Estimates, from a fitted model

compound | ML-estimated electrical resistivity ρ [μΩ cm]
Sn5Se2 | 90
AsPbCoF | 320
Sn0.8Ga0.2 | 25
CoScSi3 | 62
WSe0.01Te1.99 | 653
FTi2 | 67
tetragonal Ag2YGe2 (I4/mmm) | 25
FePdO2 | 11